Approximate values from a learned model for known or invented materials (not first-principles results).

| Compound | Symmetry | System | Theory | Remark | Result |
|---|---|---|---|---|---|
| C15H24N2O4 | P1 | - | ML-r²SCAN+rVV10 | - | B0 13 GPa |
| As3 Fe4 Ge1 Te4 | P-1 | - | ML-r²SCAN | - | B0 81 GPa |
| In0.25Al0.75As/In0.5Al0.5As heterojunction, (001) orientation, at the in-plane lattice constant of InAs0.5625P0.4375 | - | - | ML-HSE06 + spin-orbit coupling | this method failed a lab check | conduction band offset of In0.5Al0.5As with respect to In0.25Al0.75As -0.3 eV |
| Bi1 Fe3 Lu1 O12 Se6 | Pbcm | - | ML-r²SCAN | without LO-TO splitting | highest Γ-point phonon frequency 776 cm⁻¹ |
| amorphous Sc90Ta10 oxide | - | - | an ML model of a learned potential | - | dens. 4.4 g/cm³ |
| In0.25Al0.75As0.1875P0.8125/In0.25Al0.6875Ga0.0625As0.375P0.625 heterojunction, (001) orientation, at the in-plane lattice constant of GaAs | - | - | ML-HSE06 + spin-orbit coupling | this method failed a lab check | conduction band offset of In0.25Al0.6875Ga0.0625As0.375P0.625 with respect to In0.25Al0.75As0.1875P0.8125 0.1 eV |
| cesium scandium arsenide (Cs3ScAs2) | Ibam | point defect As_i | ML-r²SCAN+rVV10 with HSE06 band edges | further charges may be stable | ε(+/0) − Ev 0.2 eV |
| strontium hafnium tin oxide (Sr4Hf3SnO12) | P-1 | point defect Al_Sn, in the growth environment that most promotes this defect | ML-r²SCAN with HSE06 band edges | further charges may be stable | defect formation energy at mid-gap -0.3 eV |
| non-crystalline Co-Zr-Fe-Ta (23 at.% Zr, 14 at.% Fe and 11 at.% Ta, balance Co) | - | - | ML-r²SCAN | a learned potential made the glass | dens. 9.2 g/cm³ |
| strontium oxide (SrO3) | Aea2 | - | ML-r²SCAN, quasi-harmonic to first order | - | mean linear thermal expansion coefficient at 300 K from r2SCAN 15 ppm/°C |
| SrYbZnTl | F-43m | - | ML-r²SCAN | - | B0 37 GPa |
| Ba-Pt-In compound Ba2Pt2In | C2/c | (001) face | ML-r²SCAN | - | surface energy 0.7 J/m2 |
| Y3ZrSb4 | Cmmm | - | ML-r²SCAN+rVV10 | - | heat of formation -1.2 eV atom⁻¹ |
| C13H9PO4 | P-1 | - | ML-r²SCAN+rVV10 | - | heat of formation -0.3 eV atom⁻¹ |
| scandium indium selenide (Sc4InSe6) | R-3m | - | ML-r²SCAN | - | B0 35 GPa |
| R-3m Ge4As2Te7(0001) on Fd-3m Si(110), fit 2 | - | - | ML-r²SCAN+rVV10 | this method failed a lab check | W_sep 0.9 J/m2 |